Compound  Symmetry  Method  Remark  Highest Γ-point phonon frequency [cm^-1]
LaMo3(BO3)4  R32  ML-r2SCAN+U  without LO-TO splitting  1327
ZnBa15O16  P4/mmm, #123  ML-r2SCAN  without LO-TO splitting  451
Ni5V3Nb3Mg6O27  Pmc2_1, #26  ML-r2SCAN+U  without LO-TO splitting  931
InPSe3S  P1, #1  ML-r2SCAN+rVV10  without LO-TO splitting  501
Ag3AsSe3S  Cm  ML-r2SCAN  without LO-TO splitting  352
Sr3Te4O11  P-1, #2  ML-r2SCAN  without LO-TO splitting  795
TiN3Cl3  P-1, #2  ML-r2SCAN+rVV10  without LO-TO splitting  2218
Sn4Sc3Li7S12  P1, #1  ML-HSE06+D3  without LO-TO splitting  412
Bi3O2SeSI  P4nc, #104  ML-r2SCANh  without LO-TO splitting  449
CdAgLaP2  P3m1, #156  ML-r2SCAN  without LO-TO splitting  277
Mo7O26P2  Pm, #6  ML-r2SCAN+U  without LO-TO splitting  1199
In5Al6Sb10As  C2/m, #12  ML-r2SCAN+rVV10  without LO-TO splitting  344